Approximate values from a learned model for materials that may not exist (not calculations).

Calculations on TlGeI<sub>3</sub> [P2<sub>1</sub>/m, no. 11] with ML-r²SCAN+rVV10 yield a m<sub>h</sub>* of 1.15 m₀.